Ba3MgOs2O9 (P1, No. 1) was studied in ML-DFT-r2SCAN, where its ΔE to next VB (same spin) equals 0.037 eV.

the W(111) [Pm-3n]/SnO(001) [P4/nmm] contact was studied in ML-r2SCAN+rVV10 with HSE06 band edges (remark: this method failed a lab check), where its Schottky barrier to the valence band equals 0.28 eV.

Ca3Ni7In2 (Pm-3m) was studied in ML-DFT-r2SCAN, where its imaginary dielectric function ε_2 (interband only) at 0.75 eV equals 57.

ScAg2Si (P4/mmm, No. 123) was studied in ML-DFT-r2SCAN, where its stiffness coefficient c12 equals 84 GPa.